Estimates, from a fitted model

Columns: ML-estimated mean atomic volume [Å³]; ML-estimated formation enthalpy per atom [eV/atom]; ML-estimated isotropic shear modulus [GPa]; ML-estimated T_m [K]
iron titanium oxide (Fe1.8Ti1.2O4) | 11.01 -2.35 51 1717
KFePO4Cl | 16.28 -2.18 20.9 1042
scandium bismuth selenide (Sc4Bi3Se) | 25.1 -1.07 38.3 2041
CaSiN2O8 | 11.56 -1.39 31.4 780
Ta4H8C16Se12F3 | 17.39 -0.22 9.5 735
strontium lithium tantalum selenide (Sr3Li6Ta2Se11) | 24.0 -1.48 17.0 1283
LaNiAs2 | 20.3 -1.00 43.9 1616
BaVSi3O9 (space group P-6c2, #188) | 13.06 -3.07 55 1724
lithium cobalt hydride (LiCoH) | 8.65 -0.21 47.2 1021
Na2Sb0.8P0.2SeO4F3 | 14.06 -2.06 18.2 809
cesium silver oxide (CsAgO4) | 19.27 -0.62 8.8 708
CaAsF | 18.32 -2.46 30.8 1357
Ho3FeO6 | 13.14 -3.38 70 2212
Cu1.8Ni0.2O | 12.49 -0.65 13.0 1447
NdSi2Mo2C | 15.84 -0.51 96 2106
Pb0.0345Ba1.6895H2.447Cl | 21.4 -1.30 17.9 1071
Y2B2Ir5 | 14.73 -0.71 92 2056
rhodium selenide (Rh3Se4) | 17.99 -0.44 44.8 1275
niobium oxide (NbO13) (space group Fm-3c, #226) | 15.34 -0.39 10.2 370
TeP19Ru7O19 | 14.91 -1.48 53 1223
AlGeSn | 21.9 -0.04 27.4 656
P2MoS5O | 22.1 -0.67 12.6 830
Zn3H2CTeO8 | 11.25 -1.47 25.8 924
La3Al7Cr | 21.2 -0.43 44.8 1438
MgSe0.7Te0.3 | 27.8 -1.36 15.4 1551
gold antimonide (Au3Sb8) | 26.6 -0.06 26.5 790
cesium yttrium telluride (CsYTe) | 40.9 -1.07 12.4 1466
Se12Gd4Si3 | 25.2 -1.38 22.2 1389
Sr2Ti(TeO4)2 | 15.67 -2.41 30.5 1400
Al3F12PbTl | 12.82 -3.35 34.7 980
CaAgSiHO4 | 11.70 -2.31 31.4 1241
thallium iron selenide (TlFe2Se3) | 24.2 -0.41 12.4 1039